A fitted model's guesses for known or invented materials:

| compound | theory | remark | electron barrier height [eV] |
|---|---|---|---|
| Fm-3m TaN(100) on a R3m InSe(0001) substrate | ML-r²SCAN+rVV10 with HSE06 band edges | this method failed a lab check | -0.02 |
| P42/mnm IrO2(100) on C2/c Y2MoO6(110) | ML-r²SCAN+rVV10 with HSE06 band edges | this method failed a lab check | 1.04 |
| I4/mmm In(001) on a R-3c Al2O3(01-12) substrate, coincidence cell 2 | ML-r²SCAN+rVV10 with HSE06 band edges | this method failed a lab check | 3.64 |
| C2/m CuAl(001) on a Pnma BeAl2O4(100) substrate | ML-r²SCAN+rVV10 with HSE06 band edges | this method failed a lab check | 4.17 |
| Pm-3m VTc(111) on a R-3m Bi2Te2Se(0001) substrate, coincidence cell 2 | ML-r²SCAN+rVV10 with HSE06 band edges | this method failed a lab check | -0.69 |
| R-3m HgIn(01-12) on a 4H SiC(10-10) substrate | ML-r²SCAN+rVV10 with HSE06 band edges | this method failed a lab check | 1.79 |
| P63/mmc PtSb(10-10) on P21/c Sr2B2O5(001) | ML-r²SCAN+rVV10 with HSE06 band edges | this method failed a lab check | 3.00 |
| P-6m2 MoP(10-11) on a P-31m PbSb2O6(11-20) substrate | ML-r²SCAN+rVV10 with HSE06 band edges | this method failed a lab check | 0.94 |
| Pm-3m LaPd3(110) on a P63/mmc BN(0001) substrate | ML-r²SCAN+rVV10 with HSE06 band edges | this method failed a lab check | 1.87 |
| P63/mcm Zr5Si3(10-10) on a P4mm BaTiO3(100) substrate | ML-r²SCAN+rVV10 with HSE06 band edges | this method failed a lab check | 0.12 |
| Fm-3m VH2(110) on I41/a SrAu2O4(110) | ML-r²SCAN+rVV10 with HSE06 band edges | this method failed a lab check | 1.29 |
| P-6m2 WN(10-10) on C2221 BaNb2O6(010) | ML-r²SCAN+rVV10 with HSE06 band edges | this method failed a lab check | 0.40 |
| P41212 Ti5Si4(001) on a R3c Ag3AsS3(11-20) substrate | ML-r²SCAN+rVV10 with HSE06 band edges | this method failed a lab check | 1.22 |
| I41md TaAs(103) on a P63/mmc BN(0001) substrate | ML-r²SCAN+rVV10 with HSE06 band edges | this method failed a lab check | 3.41 |
| Fm-3m Rh(100) on I4/mmm Sm2O2Te(103) | ML-r²SCAN+rVV10 with HSE06 band edges | this method failed a lab check; 4f levels left out | 0.97 |
| C2/m CuAl(11-2) on a Pnnm PtO2(100) substrate | ML-r²SCAN+rVV10 with HSE06 band edges | this method failed a lab check | 0.92 |
| P6/mmm LaCu2(10-11) on a P21/c NdS2(100) substrate | ML-r²SCAN+rVV10 with HSE06 band edges | this method failed a lab check; 4f levels left out | -0.48 |
| Im-3m Cr(100) on R-3m KLaO2(10-14) | ML-r²SCAN+rVV10 with HSE06 band edges | this method failed a lab check | 1.05 |
| P4/mbm Mo3B2(110) on F-43m ZnS(111)A | ML-r²SCAN+rVV10 with HSE06 band edges | this method failed a lab check | 1.35 |
| P63/mmc Mg(0001) on R-3m Ba3P2O8(0001) | ML-r²SCAN+rVV10 with HSE06 band edges | this method failed a lab check | 3.66 |
| Fm-3m Co2FeAl(100) on a Fm-3m CaO(100) substrate | ML-r²SCAN+rVV10 with HSE06 band edges | this method failed a lab check | 1.75 |
| Cmcm SrSn(010) on C2/c YNbO4(010) | ML-r²SCAN+rVV10 with HSE06 band edges | this method failed a lab check | 0.28 |
| C2/m Ni3Sn4(001) on a R-3m BaSiF6(11-20) substrate | ML-r²SCAN+rVV10 with HSE06 band edges | this method failed a lab check | 3.90 |
| R-3m SrSn2As2(0001) on a Pnma Ca3SiO(110) substrate | ML-r²SCAN+rVV10 with HSE06 band edges | this method failed a lab check | 0.72 |
| Fm-3m Pd(111) on Fm-3m PbTe(100) | ML-r²SCAN+rVV10 with HSE06 band edges | this method failed a lab check | -0.10 |
| Fm-3m ZrC(100) on R-3m LaSb5O12(10-14) | ML-r²SCAN+rVV10 with HSE06 band edges | this method failed a lab check | 1.63 |
| C2/m CuAl(11-2) on a P63/mmc ScAl3C3(0001) substrate | ML-r²SCAN+rVV10 with HSE06 band edges | this method failed a lab check | 0.59 |
| Cmcm YGe(010) on a Pnma LaBO3(100) substrate | ML-r²SCAN+rVV10 with HSE06 band edges | this method failed a lab check | 1.76 |
| Cmcm NbB(001) on a P42/mnm SnO2(100) substrate | ML-r²SCAN+rVV10 with HSE06 band edges | this method failed a lab check | -0.39 |
| P63/mmc Nb2GaC(0001) on a Pnma Cd2GeAs4(100) substrate | ML-r²SCAN+rVV10 with HSE06 band edges | this method failed a lab check | 0.50 |
| Im-3m W(110) on a Pm-3m BaZrO3(100) substrate, coincidence cell 2 | ML-r²SCAN+rVV10 with HSE06 band edges | this method failed a lab check | 1.22 |
| P63/mcm Sc5Si3(10-10) on I4/mmm Sr2TiO4(001) | ML-r²SCAN+rVV10 with HSE06 band edges | this method failed a lab check | -0.06 |